Machine-learning estimates for materials that may not exist (not first-principles results)

Crystal	Space group	Functional	Largest gap in the phonon spectrum [1/cm]
SiSeO	P21/c, no. 14	ML-r²SCAN+rVV10	228
Cs2Rb2NaLiGa2F12	R-3m	ML-DFT (r2SCAN)	39